Na2Ti3F8 (No. 12) by ML-HSE06 → estimated minimum direct energy gap 2.60 eV
K2MnO2 (No. 139) by ML-r²SCAN → estimated minimum direct energy gap 1.83 eV